a-As–Sb–Se–S (7 at.% As, 46 at.% Sb, 19 at.% Se and 28 at.% S) | ML-r2SCAN+rVV10 (remark: a learned potential made the glass) | density: 4.87 g/cm³
Cu2Ti2O5 [C2/m], (11-2) surface | ML-r²SCAN | surface energy: 0.65 J/m2
ScB2 on In2AsP(110) | ML-r2SCAN with HSE06 band edges (remark: this method failed a lab check) | electron barrier: -0.09 eV
NiAuSi$_{2}$ (100) [No. 31] | ML-RPBE | adsorption energy of C by RPBE: 3.00 eV